Estimated by a model fitted to DFT

| compound | case | method | association energy (isolated defects minus complex) for n-type limit, EF = Ec [eV] |
|---|---|---|---|
| gallium antimonide | Mg atom occupying a Ga lattice site adjacent to a S atom occupying a Sb lattice site | ML-HSE06 | 0.85 |